Estimates, from a fitted model

# ML-estimated energy gap [eV]; ML-estimated bulk modulus [GPa]; ML-estimated Debye temperature [K]
Rb₂Mo₂Se₁.₈₄S₀.₁₆O₁₁ 3.25, 34.8, 261
LiGe₂N₂.₉₈As₀.₀₂ 3.87, 136, 635
scandium iodide 2.76, 13.9, 134
W₀.₀₅Te₀.₉₅O₂ 3.43, 51, 245
Ba0.9Ag0.1F2 4.45, 56, 268
LaZn₄Bi₃Se₃S₇ 1.22, 49.3, 231
ytterbium magnesium iron oxide (YbMg₄Fe₃O₁₀) 2.21, 157, 565
Li₂Zn₉B₈Fe₂O₂₅ 2.77, 127, 527
strontium barium indium selenide (Sr₀.₁Ba₁.₉In₂Se₅) 2.18, 37.6, 187
KSbAs4PbS10 1.78, 22.5, 192
cesium lead tin iodide (CsPb₀.₇₇Sn₀.₂₃I₃) 1.48, 13.2, 111
K₃Bi₂SiSe₁₁ 1.47, 19.1, 159
rubidium terbium gold selenide (RbTb₂AuSe₄) 1.59, 47.8, 191
Ga₀.₁Al₀.₉GeTe₃ 1.13, 32.9, 184
Ba3As3BrO10 4.68, 61, 304
C2 P₇O₅F₁₁ 6.59, 8.4, 196